Learned estimates of DFT results.

Sn3S4(021) (Cmmm) was studied in ML-DFT-r2SCAN, where its work function equals 4.78 eV.